A fitted model's guesses for real and hypothetical materials (not calculations):

| crystal | functional | interface energy [J/m²] |
|---|---|---|
| ErSi on Ge(111) | ML-r²SCAN | 0.16 |
| Cd₂SeTe(110)–ZrB₁₂ interface | ML-r²SCAN | 1.65 |
| AlAs(001)–V₂AlC interface | ML-r²SCAN | 1.20 |
| H-terminated diamond(100)–ScPd₃ interface | ML-r²SCAN | 1.60 |
| SiGe(100)–TaCr₂ interface | ML-r²SCAN | 0.88 |
| ZnS(001)–Pd₂Si interface | ML-r²SCAN | 1.34 |
| AlGaN₂(10-10)–HfSn interface | ML-r²SCAN | -0.05 |
| Si(111)–Ti₂AlC interface, with W segregation | ML-r²SCAN | -0.49 |
| AlGaN₂(10-10)–LaOs₂ interface | ML-r²SCAN | 0.61 |
| GaN(10-10)–ZrNi₂Ga interface | ML-r²SCAN | 0.64 |
| GaSb(110)–Sc₅Sn₃ interface | ML-r²SCAN | -0.29 |
| AlGaAs₂(110)–LaGe interface | ML-r²SCAN | -0.40 |
| LuB2 on AlGaN2(0001) | ML-r²SCAN | -0.15 |
| NiGe on α-Ga2O3(0001) | ML-r²SCAN | 1.53 |
| Co2Si on InGaAs2(110) | ML-r²SCAN | 1.53 |
| InP(100)–Ba interface | ML-r²SCAN | -2.40 |
| ZrRu2 on InAlAs2(001) | ML-r²SCAN | 0.37 |
| β-Ga₂O₃(100)–HfAl₃ interface | ML-r²SCAN | -2.55 |
| AlGaSb₂(001)–WSi₂ interface | ML-r²SCAN | 1.91 |
| Si(110)–TiB₂ interface | ML-r²SCAN | 1.91 |
| CdSe(000-1)–Nb₅Si₃ interface | ML-r²SCAN | 0.74 |
| AlGaSb₂(001)–VRh₃ interface | ML-r²SCAN | 0.06 |
| PdCu3 on ZnTe(001) | ML-r²SCAN | 0.86 |
| 3C-SiC(110)–TiSb interface | ML-r²SCAN | 1.91 |
| AlGaN₂(0001)–ScPt interface | ML-r²SCAN | 0.60 |
| GaN(0001)–LaPd₅ interface | ML-r²SCAN | 0.91 |
| GaSb(100)–LaTe interface | ML-r²SCAN | 0.01 |
| TaMoN on GaSb(001) | ML-r²SCAN | 0.56 |
| Ba on InAs(001) | ML-r²SCAN | -2.88 |
| InAlP₂(001)–VPt₂ interface | ML-r²SCAN | 0.54 |
| GaN(10-10)–TiAl interface | ML-r²SCAN | -0.27 |
| AlGaSb₂(001)–Zr₂Pd interface | ML-r²SCAN | 0.02 |